non-crystalline Si20.4Pb16B2.7O60.9
functional: ML-r²SCAN+rVV10
remark: a learned potential made the glass
formation energy per atom: -2.40 eV per atom

non-crystalline tungsten-hafnium-nitrogen (72 at.% W, 10 at.% Hf and 18 at.% N)
functional: ML-DFT-r2SCAN
remark: a learned potential made the glass
formation energy per atom: 0.08 eV per atom

non-crystalline germanium-selenium-sulfur (21 at.% Ge, 61 at.% Se and 18 at.% S)
functional: ML-r²SCAN+rVV10
remark: a learned potential made the glass
formation energy per atom: -0.11 eV per atom

amorphous Hf40La33Pb27 oxide
functional: ML-r²SCAN+rVV10
remark: a learned potential made the glass
formation energy per atom: -3.19 eV per atom

non-crystalline Y26Zr11.7O62.3
functional: ML-r²SCAN+rVV10
remark: a learned potential made the glass
formation energy per atom: -3.77 eV per atom

non-crystalline aluminum-carbon-nitrogen-hydrogen (20 at.% Al, 50 at.% C, 25 at.% N and 5 at.% H, 2.748 g/cm3)
functional: ML-r²SCAN+rVV10
remark: a learned potential made the glass
formation energy per atom: -0.25 eV per atom

non-crystalline Si30.4P6.7O34N29
functional: ML-r²SCAN+rVV10
remark: a learned potential made the glass
formation energy per atom: -1.89 eV per atom

non-crystalline Ta9.8Nb8.8Y7.9Hf5O68.5
functional: ML-r²SCAN+rVV10
remark: a learned potential made the glass
formation energy per atom: -3.29 eV per atom